Crystal & Symmetry & System & Functional & Remark & Result \\
\hline
LaPd$_{5}$ on a Si (110) substrate, with interfacial H & - & - & ML-r²SCAN with HSE06 band edges & this method failed a lab check & n-type Schottky barrier 0.6 eV \\
Zr7Pt2Au6N3 & R-3m & - & ML-DFT (r2SCAN) & - & compression modulus 172 GPa \\
Na$_{7}$TlAtBr$_{9}$ & P2$_{1}$/c, monoclinic & - & ML-r²SCAN+rVV10 & - & formation energy -1.5 eV/atom \\
Ti$_{12}$CrCo$_{2}$Bi$_{6}$ & P3, trigonal & - & ML-DFT (PBEsol) & - & formation energy -0.2 eV/atom \\
InAs$_{0.0625}$P$_{0.9375}$/InP heterostructure, coherently strained to (001)-oriented Al$_{0.9375}$Ga$_{0.0625}$Sb & - & - & ML-HSE06 with spin–orbit coupling & this method failed a lab check & valence-band offset (InAs$_{0.0625}$P$_{0.9375}$ minus InP) 0.0 eV \\
Tm3BC3 & Cmcm & - & ML-DFT (r2SCAN) & - & Drude plasma frequency 1.6 eV \\
monolayer WSi2N4 on Pd(110) & - & - & ML-r²SCAN+rVV10 & - & W$_{ad}$ (unrelaxed) 0.8 J/m^2 \\
Ba$_{3}$Mn$_{2}$CuAs$_{3}$ & P3m1, trigonal & (21$\bar{3}$0) surface & ML-DFT (r2SCAN) & - & work function Φ 2.6 eV \\
CoAl$_{3}$O$_{6}$ & R$\bar{3}$, rhombohedral & - & ML-r²SCAN+U & - & modulus of elasticity in shear 164 GPa \\
Sc14Al6In3Ga3Cu6 & Fm-3m & neutral Cu vacancy, Cu-rich & ML-DFT (r2SCAN) & - & defect formation energy 1.0 eV \\
Th4Ge3Se & I4/mmm & - & ML-r²SCAN+rVV10 & - & compression modulus 95 GPa \\
CdAlGeAs$_{3}$ & I$\bar{4}$, tetragonal & H interstitial (H$_{\mathrm{i}}$) & an ML model of the study of a defect (r²SCAN, against HSE06's band edges) & further charges may be stable & defect formation energy for a midgap Fermi level, minimized over the allowed atomic chemical potentials 1.6 eV \\
AgTaO(SeO$_{3}$)$_{2}$ & Cmcm, orthorhombic & (021) surface, from the bulk band edges & ML-hybrid DFT (HSE06) & - & valence band maximum below the vacuum level 6.7 eV \\
P$\bar{3}$m1 PtTe$_{2}$ (0001)/Pnma SrIn$_{2}$O$_{4}$ (001) interface & - & - & ML-r²SCAN+rVV10 & this method failed a lab check & work of interfacial separation 0.5 J/m^2 \\
Hf$_{4}$Ti$_{15}$As$_{20}$ & P$\bar{3}$m1, trigonal & - & ML-DFT (r2SCAN) & - & estimated bandgap energy 0.0 eV \\
amorphous NiLaC (atomic ratio Ni:La:C = 61:33:6) & - & - & ML-DFT (r2SCAN) & a learned potential made the glass; the modulus is about 15% above a fully relaxed glass's & elastic modulus 52 GPa \\